SrB2Se4 in Cccm, Ga on B's site | an ML model of the study of a defect (r2SCAN+rVV10, against HSE06's band edges) (remark: further charges may be stable) | mid-gap defect formation energy in the most favourable chemical-potential limit: 0.27 eV